Surrogate-model predictions

With ML-r2SCAN+rVV10, we obtain for AlF$_{3}$(11-20) covered by NbAs$_{2}$(20-1) (remark: this method failed a lab check: work of separation) a work of separation of 0.4 J/m².